* mercury zinc manganese telluride (Hg2ZnMnTe4) (I-42m, #121): ML-r2SCAN+rVV10 net spin moment 0.000 μB/atom